Surrogate-model predictions

Q: What does estimated HSE06 give for a single Hf atom replacing Ga adjacent to Ta substituting for Ga in wurtzite GaN (space group P63mc)?
A: The binding energy (positive if they attract) (between neutral defects) is 0.39 eV.

Task: estimate the ML-HSE06 result for the Sr_B-O_i pair in bulk hexagonal BN.
Answer: binding energy of the pair in charge state 0 2.25 eV